Predictions of a model fitted to DFT for materials that may not exist

ML-r²SCAN gives AgBr in P63/mcm a conduction-band effective mass of 0.236 m_e.

ML-HSE06 gives the (010) surface of CdGeSbP in Cc (from the bulk band edges) an ionisation energy of 4.96 eV.